amorphous 40.7La₂O₃–36.3Al₂O₃–23PbO (mol%) by ML-r2SCAN+rVV10 (remark: a learned potential made the glass) -> energy of formation from the elements -3.3 eV/atom
amorphous Hf54Ge20Mg17Sc9 oxide by ML-r2SCAN+rVV10 (remark: a learned potential made the glass) -> energy of formation from the elements -3.2 eV/atom
amorphous 35SiO₂-33HfO₂-32ZrO₂ (mol%) by ML-r2SCAN+rVV10 (remark: a learned potential made the glass) -> energy of formation from the elements -3.4 eV/atom
Ta₃₈Nb₄₀B₁₂W₁₀ metallic glass by ML-r2SCAN (remark: a learned potential made the glass) -> energy of formation from the elements 0.1 eV/atom
amorphous La76N15Bi9 at 2.633 g/cm³ by ML-r2SCAN+rVV10 (remark: a learned potential made the glass) -> energy of formation from the elements -0.5 eV/atom
amorphous 45GeO₂–33SnO₂–14ZnO–8HfO₂ (mol%) by ML-r2SCAN+rVV10 (remark: a learned potential made the glass) -> energy of formation from the elements -1.9 eV/atom
amorphous 66ZrO₂–16MgO–10SiO₂–8TiO₂ (mol%) by ML-r2SCAN+rVV10 (remark: a learned potential made the glass) -> energy of formation from the elements -3.5 eV/atom
amorphous 89TeO₂-11GeO₂ (mol%) by ML-r2SCAN+rVV10 (remark: a learned potential made the glass) -> energy of formation from the elements -1.2 eV/atom